Surrogate-model predictions

* cubic Ir(100)/fcc Al(100): surrogate r²SCAN+rVV10 work of separation 6.62 J/m²
* cubic NdB₆(111)/cubic InP(110): surrogate r²SCAN+rVV10 (remark: this method failed a lab check: work of separation) work of separation 0.88 J/m²
* Im-3m W(110) on Pm-3m RuAl(110): surrogate r²SCAN+rVV10 work of separation 5.24 J/m²
* cubic YZn(110)/tetragonal LaCuOS(102): surrogate r²SCAN+rVV10 (remark: this method failed a lab check: work of separation) work of separation 1.57 J/m²
* orthorhombic CoGe₂(111)/hcp Lu(0001): surrogate r²SCAN+rVV10 work of separation 3.27 J/m²
* Pm-3m ThTe(110) on Fm-3m ZrN(100): surrogate r²SCAN+rVV10 work of separation 1.41 J/m²
* Fm-3m HgPo(100) on Im-3m V(100): surrogate r²SCAN+rVV10 work of separation 2.79 J/m²
* Pm-3n V3Sb(111) on P63/mmc Os(0001): surrogate r²SCAN+rVV10 work of separation 5.42 J/m²